Estimates, from a fitted model

Columns: ML-estimated band gap [eV]; ML-estimated zero-frequency dielectric constant; ML-estimated Young's modulus [GPa]; ML-estimated average atomic volume [Å^3]; ML-estimated Debye temperature [K]
ErTa0.7Nb0.3O4 = 4.64, 17.6, 191, 12.14, 420
cubic Cs3BrS (Pm-3m) = 3.78, 8.0, 19.2, 41.9, 130
AgInI4 = 2.79, 6.9, 16.6, 39.6, 100
Sr3GaSe4Cl = 3.02, 12.0, 55, 27.2, 230
FeO4Rb6 = 1.64, 9.0, 27.1, 24.1, 180
Cd3SnSb2Se8 = 1.28, 42.7, 41.8, 26.6, 180
hexagonal MoSe0.83S1.17 (P6_3/mmc) = 1.72, 12.9, 90, 18.62, 280
K6ZnTe4 = 2.72, 7.3, 20.7, 38.5, 160
cubic CuCr0.1Fe0.9GaSe3 (F-43m) = 1.50, 12.0, 64, 22.0, 240
Be0.7Co0.3O = 3.85, 9.5, 274, 8.18, 840
Ga0.1TePb0.9 = 0.38, 260, 56, 32.8, 160
CaFeBO4 = 2.39, 12.9, 130, 11.04, 540
Sr0.94Ca0.06Zn2N2 = 1.65, 20.5, 192, 13.55, 480
Br6Pb3.85Sn0.15Se = 2.56, 39.0, 24.5, 30.6, 120
orthorhombic BaTbAgS3 (Cmcm) = 2.51, 14.0, 75, 24.3, 250
Mg0.76Ni0.24O = 4.44, 9.6, 284, 9.28, 820